# Values estimated by a neural network for materials that may not exist

When cubic Sr4Te3S [#221] is calculated with ML-G0W0 with spin-orbit coupling, the predicted band gap is 3.1 eV.
When rhombohedral GaIn2Cs3Sb12 [#160] is calculated with ML-HSE06, the predicted band gap is 0.6 eV.
We ran ML-HSE06 on N13H22O [P21] and found that its predicted band gap is 4.3 eV.
We ran ML-HSE06 on InFe4Mo3N8 [P-43m] and found that its predicted band gap is 0.0 eV.